Machine-learning estimates for real and hypothetical materials (not calculations):

Formula & Space group & Theory & Largest atomic moment [μB] \\
\hline
Ir2Ni & Fd-3m & ML-r²SCAN & 0.73 \\
hexagonal Ga₃CuY₃Si₂ & No. 189 & ML-r²SCAN & 0.110 \\
MnTa2Te7 & P21 & ML-r2SCAN+U & 3.83 \\
cubic CdNi₄Na & No. 216 & ML-r²SCAN & 0.51 \\
triclinic V₂In₅Se₆ & No. 1 & ML-r²SCAN & 1.92 \\
triclinic Co₂Fe₃Cd₂P₃O₁₇ & No. 2 & ML-r2SCAN+U & 4.0 \\
tetragonal Al₃₂Mn₅Ge₄ & No. 99 & ML-r2SCAN+rVV10 & 2.13 \\
trigonal Fe₆P₄O₁₉ & No. 162 & ML-r²SCAN & 3.88 \\